| compound | symmetry | system | functional | remark | result |
|---|---|---|---|---|---|
| monoclinic NbTe₂(10-1)/hexagonal GaN(11-20) interface | - | - | ML-r2SCAN+rVV10 with HSE06 band edges | this method failed a lab check | n-type Schottky barrier 1.67 eV |
| P63/mmc AuSn(0001) on P-6m2 InSe(0001) | - | - | ML-r2SCAN+rVV10 with HSE06 band edges | this method failed a lab check | n-type Schottky barrier -0.15 eV |
| garnet-type Ca₃Fe₂Ge₃O₁₂ | - | - | ML-DFT (r2SCAN) | - | ion-clamped dielectric constant (r²SCAN) 3.97 |
| orthorhombic GaB₂N₃ | Imm2, No. 44 | temperature: 300 | ML-DFT (r2SCAN) | - | isotopically pure average lattice thermal conductivity at room temperature (r2SCAN, BTE) 99 W/m·K |
| orthorhombic CsGe₂F₅ | Imma, No. 74 | - | ML-DFT (r2SCAN) | without LO-TO splitting | highest-frequency Γ mode without LO–TO splitting 559 cm^-1 |
| cubic NdCd(100) grown on orthorhombic Bi₂TeO₆(110) | - | - | ML-r2SCAN+rVV10 | this method failed a lab check | interfacial work of separation 5.06 J/m2 |
| tetragonal Mg₁₅PtHf₁₆N₃₂ | P-4m2, No. 115 | - | ML-r2SCAN and HSE06 | - | high-frequency relative permittivity 7.13 |
| melt-quenched amorphous silicon hafnium oxynitride (Si₀.₉₆Hf₀.₀₄O₁.₃₃₃N₀.₄₄₄) | - | - | ML-r2SCAN+rVV10 | a learned potential made the glass | E-modulus 107 GPa |
| Au2TeBr3 | P-1 | - | ML-r2SCAN+rVV10 | - | effective mass of electrons 0.57 m_e |
| amorphous B62Ge38 oxide | - | - | ML-DFT (r2SCAN) | a learned potential made the glass | ε(0) 4.31 |
| NaLiGe2N2 | P63/mmc | (10-10) surface, from the bulk band edges | ML-hybrid DFT (HSE06) | - | VBM depth below vacuum 3.61 eV |
| monoclinic CaAgSbTe₃ | P2₁/m, No. 11 | strontium atom occupying a silver lattice site, optimal growth conditions for forming the defect | ML-r2SCAN+rVV10 with HSE06 band edges | further charges may be stable | formation energy with the Fermi level at midgap 2.06 eV |